Estimated by a model fitted to DFT

Calculations on a defect pair of a vanadium-on-silicon substitution and a beryllium-on-silicon substitution in 4H-CSi with estimated HSE06 yield a complex binding energy (> 0 is attractive) for Be(Si)^{2-} + vanadium(Si)^{1-} ⇌ (Be(Si)-vanadium(Si))^{3-} of -0.84 eV. With estimated HSE06, we obtain for substitutional Cu on the Hf site adjacent to the S-on-O substitution in monoclinic HfO2 in P21/c a fixed-charge binding energy for Cu_Hf(-1) + S_O(+2) → Cu_Hf–S_O(+1) of 3.76 eV.